Machine-learning estimates, not calculations

## film of cubic Pd3Sn(110) on face-centered cubic Ac(111)
surrogate r2SCAN+rVV10 results
work of separation: 3.4 J/m²

## film of tetragonal CuAu(101) on hexagonal CdSe(10-10)
surrogate r2SCAN+rVV10 results
remark: this method failed a lab check: work of separation
work of separation: 1 J/m²

## La(111)/Sn-terminated Ti2SnC(0001) interface
surrogate r2SCAN+rVV10 results
remark: this method has passed no lab check, and failed one on pairs that react
work of separation: 2.7 J/m²

## film of cubic AlP(110) on rhombohedral Bi2Te2Se(0001)
surrogate r2SCAN+rVV10 results
work of separation: 0.3 J/m²

## P21/m ZrTe3(10-1) on Fddd TiSi2(111)
surrogate r2SCAN+rVV10 results
work of separation: 0.8 J/m²

## Pm-3m RuAl(110) on P4/mmm CoPt(101)
surrogate r2SCAN+rVV10 results
work of separation: 3.8 J/m²

## film of cubic NiAl(110) on hexagonal SrIn2P2(0001)
surrogate r2SCAN+rVV10 results
remark: this method failed a lab check: work of separation
work of separation: 2.1 J/m²

## film of cubic Ge(110) on orthorhombic CaZrO3(001)
surrogate r2SCAN+rVV10 results
work of separation: 1.3 J/m²

## film of tetragonal Pd4Se(001) on normal spinel MgIn2S4(100)
surrogate r2SCAN+rVV10 results
remark: this method failed a lab check: work of separation
work of separation: 2.1 J/m²

## film of cubic ScPt3(110) on face-centered cubic Ni(100)
surrogate r2SCAN+rVV10 results
work of separation: 4 J/m²

## Pbcn AlTaO4(010) on Pnma SrCaGe(100)
surrogate r2SCAN+rVV10 results
work of separation: 1.3 J/m²

## film of tetragonal FePt(100) on hexagonal Ru(0001)
surrogate r2SCAN+rVV10 results
work of separation: 4.6 J/m²

## film of L21 Co2MnSn(111) on orthorhombic Cu2GeTe3(101)
surrogate r2SCAN+rVV10 results
work of separation: 2.6 J/m²

## film of rhombohedral B(10-11) on orthorhombic Si2N2O(010)
surrogate r2SCAN+rVV10 results
work of separation: 3.9 J/m²

## Im-3m Mo(111) on P4/nmm TaMoN(001)
surrogate r2SCAN+rVV10 results
work of separation: 2.5 J/m²

## P6222 TaGe2(0001) on P63/mmc MoSe2(0001)
surrogate r2SCAN+rVV10 results
remark: this method failed a lab check: work of separation
work of separation: 0.7 J/m²

## film of hexagonal LaCu2(0001) on cubic Cu3Au(100)
surrogate r2SCAN+rVV10 results
work of separation: 3.1 J/m²

## film of trigonal Ta2C(0001) on face-centered cubic Pb(100)
surrogate r2SCAN+rVV10 results
work of separation: 2.6 J/m²

## I4/mmm NbPd3(101) on Fm-3m SrTe(100)
surrogate r2SCAN+rVV10 results
remark: this method failed a lab check: work of separation
work of separation: 1.4 J/m²

## P63/mmc Er(10-10) on Pm-3m BaMoO3(110)
surrogate r2SCAN+rVV10 results
work of separation: 3.2 J/m²

## Fm-3m Ir(111) on Fd-3m C(110)
surrogate r2SCAN+rVV10 results
remark: this method failed a lab check: work of separation
work of separation: 4.8 J/m²

## P-3m1 CaMg2N2(10-11) on R-3m NaLuS2(10-14)
surrogate r2SCAN+rVV10 results
work of separation: 0.7 J/m²

## P4/mmm TiAl(110) on Fm-3m Ca(111)
surrogate r2SCAN+rVV10 results
work of separation: 1.6 J/m²

## film of orthorhombic NiGe(101) on tetragonal CuInS2(101)
surrogate r2SCAN+rVV10 results
remark: this method failed a lab check: work of separation
work of separation: 1.4 J/m²